Estimates, from a fitted model

# ML-estimated band gap energy [eV]; ML-estimated shear modulus μ [gigapascals]; ML-estimated θ_D [K]; ML-estimated volume per atom [Å³]; ML-estimated low-frequency dielectric constant
AlSb0.95As0.05: 1.6 31 300 28.6 11.8
S0.75W0.25O3: 4.3 13 260 13.68 7.5
Ga0.99Sb1.01Se0.3: 0.72 28 250 27.4 17.7
Li3Sr2AsO6: 5.1 47 460 12.17 10.4
Ni2CrZn3Na2N6: 1.2 45 420 12.36 12.2
Hg2V2K4O9: 3.1 15 230 16.96 9.1
Ag1.98Na0.02InBSe4: 1.9 16 190 23.1 10.2
P5ZnH20NO22: 6.8 14 380 9.46 5.2